Q: What does ML-r²SCAN give for the scandium silver germanide ScAg2Ge (space group Fm-3m)?
A: The ρ(300 K) is 23.7 micro-ohm cm.

Q: What does ML-r²SCAN give for S-doped Ru at 550 K?
A: The free energy of solute segregation to grain boundaries is -1.68 eV.

Task: estimate the ML-r²SCAN+rVV10 with HSE06 band edges result for YOF(0001) [R-3m] with a BaGeF6(11-20) [R-3m] overlayer.
Answer: ΔEv (BaGeF6 relative to YOF) -3.19 eV

Task: estimate the ML-r²SCAN+rVV10 result for Sn2Ca2K2Se2S5 (space group P1) (at 300 K).
Answer: lattice thermal conductivity κ_pure of isotopically pure material 0.64 W/(m K)

Task: estimate the ML-r²SCAN result for amorphous La45Ga40Sc15 oxynitride with 5% N (remark: a learned potential made the glass).
Answer: per-atom formation energy -2.95 eV/atom

Q: What does ML-r²SCAN give for CdLi6Ge3Te2S8 (space group P4/mmm)?
A: The G is 14.6 GPa.

Task: estimate the ML-r²SCAN, quasi-harmonic to first order result for NbZn3 intermetallic (space group I4/mmm).
Answer: mean linear thermal expansion coefficient at 300 K from r2SCAN 11.6 ×10⁻⁶ K⁻¹

Task: estimate the ML-r²SCANh result for the mercury niobium oxide HgNb4O11 (space group Ima2).
Answer: estimated band gap Eg 3.66 eV